Crystal	Theory	Remark	Formation energy [eV/atom]
amorphous Ta0.58W0.22Ge0.2O2.51	ML-r²SCAN+rVV10	a learned potential made the glass	-2.6
amorphous S0.42Se0.35Ge0.23	ML-r²SCAN+rVV10	a learned potential made the glass	-0.2